Machine-learning estimates, not calculations

We ran ML-r²SCAN+rVV10 on Im-3m Li(100)/Fm-3m Au(110) and found that its work of separation is 2.9 J/m².